Machine-learning estimates for known or invented materials:

| compound | symmetry | theory | r2SCAN gap without the coupling [eV] |
|---|---|---|---|
| H24 La2 N14 | P2₁, No. 4 | ML-DFT (r2SCAN) | 3.5 |